Task: estimate the ML-r2SCAN result for the a-SiO₂/a-HfO₂ heterostructure with a ternary oxide interlayer of 75 cation% Be and 25 cation% Ra (remark: a learned potential made the glass; this method failed a lab check; the HfO2 is largely crystalline).
Answer: threshold shift -0.353 V